Estimated by a model fitted to DFT

Task: estimate the ML-estimated HSE06 result for Sc on Si's site next to interstitial O in 4H-SiC in P63mc.
Answer: binding energy Eb for n-type limit, EF = Ec (positive if bound) -0.15 eV

Q: What does ML-predicted HSE06 give for Ge on the Ce site neighboring the Co interstitial in ceria (CeO2)?
A: The binding energy Eb for Ge_Ce^2- + Co_i^0 → (Ge_Ce–Co_i)^2- (positive if bound) is 1 eV.